Formula, Symmetry, Case, Functional, Remark, Result
Pnnm FeAs2(101) on Pn-3m Ag2O(110), -, -, ML-r2SCAN+rVV10 with HSE06 band edges, -, valence offset (film less substrate) 0.38 eV
CsSe3, P-421m, (101) surface, ML-r²SCAN, -, ionization potential 4.38 eV
RhRuLaP2, I-4m2, -, ML-r²SCAN, -, plasma frequency 4.00 eV
BaSrCaWO6, F-43m, N on O's site, "an ML model of the study of a defect (r2SCAN+rVV10, against HSE06's band edges)", further charges may be stable, "defect's formation energy in mid-gap, under the growth that favours it 1.73 eV"